Estimates, from a fitted model

Specification: ML-estimated electron affinity of Ba3CdS4, 2.22 eV